C₈H₁₂Cl₆N₆O₂Sn in P1̄, #2 by ML-r2SCAN+rVV10 → hole effective mass 9 m₀
O5 Sr4 Zn1 in Immm, #71 by ML-r2SCAN+U → hole effective mass 1.9 m₀